# Approximate values from a learned model for materials that may not exist (not simulated directly)

KB(OH)₄ homobilayer
functional: ML-r2SCAN+rVV10
remark: this method failed a lab check
work of adhesion: 0.511 J m⁻²

KNi₅Cl₁₁ homobilayer
functional: ML-r2SCAN+rVV10
remark: this method failed a lab check
work of adhesion: 0.230 J m⁻²

bilayer HfGeTe4
functional: ML-r2SCAN+rVV10
remark: this method failed a lab check
work of adhesion: 0.345 J m⁻²

bilayer As2SO6
functional: ML-r2SCAN+rVV10
remark: this method failed a lab check
work of adhesion: 0.315 J m⁻²